| Crystal | Symmetry | System | Theory | Remark | Result |
|---|---|---|---|---|---|
| RbTiMoO6 | R3c, No. 161 | - | ML-r²SCAN+U | - | B_0 50 GPa |
| Al16Hf7PO39N | P1 | - | ML-DFT (r2SCAN) | - | high-frequency dielectric constant ε_∞ (r2SCAN) 3.4 |
| HgIn2GeAs4 | I-42m, No. 121 | (102)-oriented surface | ML-DFT (r2SCAN) | - | electron work function 4.8 eV |
| BaSm2Cr4O16 | C2/c, No. 15 | - | ML-hybrid DFT (HSE06) | 4f levels left out | estimated bandgap energy 3.9 eV |